Learned estimates of DFT results for materials that may not exist (not simulated directly):

We ran ML-DFT (r2SCAN) on amorphous SiO2/HfO2 with an oxide layer of 50% La and 50% Ra (remark: a learned potential made the glass; this method failed a lab check; the HfO2 is largely crystalline) and found that its change in threshold voltage is -0.917 V.

When a neutral O-site vacancy (V_O) in orthorhombic zinc metastannate [Pnma, no. 62] (at the O-rich extreme) is calculated with ML-DFT (r2SCAN), the formation energy is 4.23 eV.

We ran ML-DFT (r2SCAN) on tetragonal Ba3Cu12P6Pd2Rh [P4/nmm, no. 129] and found that its plasma frequency is 3.46 eV.

When tetragonal Lu2HfFeGe2Pd7 [P4mm, no. 99] is calculated with ML-DFT (r2SCAN), the formation energy from the elements is -0.71 eV atom⁻¹.

When amorphous 84.4SnO2·5.6Ga2O3·5.6In2O3·4.4SiO2 is calculated with ML-DFT (r2SCAN) (remark: a learned potential made the glass), the static dielectric constant is 14.2.

We ran ML-DFT (r2SCAN) on Sr3Ge2B6O16 [Cmc21] and found that its estimated energy gap is 5.18 eV.

When triclinic C20H36N6NiS2 [P-1, no. 2] is calculated with ML-r2SCAN+rVV10 (remark: without LO-TO splitting), the highest optical phonon frequency at Γ is 3267 cm^-1.

We ran ML-r2SCAN+rVV10 on MgAl2Se4(0001) grown on ZrRh3(111) (remark: this method failed a lab check) and found that its work of separation is 1.12 J m⁻².

When Zr on Y's site in YOF [P21/c] is calculated with ML-hybrid DFT (HSE06) (remark: further charges may be stable), the (+1/0) level relative to the valence band maximum is 5.47 eV.

We ran ML-DFT (r2SCAN) on a monoclinic Sc(TeO3)F(010) slab [P21/m, no. 11] and found that its VBM depth below vacuum is 6.93 eV.

We ran an ML model of a dielectric-dependent hybrid with spin–orbit coupling on the BiAl0.25Y0.75O3/KTaO3 interface, pseudomorphic on SrZrO3(001) (remark: this method failed a lab check) and found that its valence band step from KTaO3 to BiAl0.25Y0.75O3 is 0.64 eV.

When a hexagonal Mg2B3(0001) slab [P63/mmc, no. 194] is calculated with ML-DFT (r2SCAN), the E_vac − EF is 3.86 eV.

We ran ML-DFT (r2SCAN) on the a-SiO2/a-HfO2 heterostructure with a ternary oxide interlayer of 75 cation% Dy and 25 cation% Ac (remark: a learned potential made the glass; this method failed a lab check; the HfO2 is largely crystalline) and found that its change in threshold voltage is -0.445 V.

When a Sb(0001)/Al-terminated Ti3AlC2(0001) stack is calculated with ML-r2SCAN+rVV10 (remark: this method failed a lab check), the work of separation is 0.84 J m⁻².

We ran ML-DFT (r2SCAN) on a neutral Fe-site vacancy (V_Fe) in cubic FeAg2 [Pa-3, no. 205] (at the Fe-rich extreme) and found that its formation energy is 0.60 eV.

When a H interstitial defect (H_i) in rhombohedral CaMgTi2O6 [R3, no. 146] is calculated with an ML model of the study of a defect (r2SCAN, against HSE06's band edges, with one trapped carrier's self-interaction removed) (remark: further charges may be stable), the mid-gap defect formation energy in the most favourable chemical-potential limit is 0.31 eV.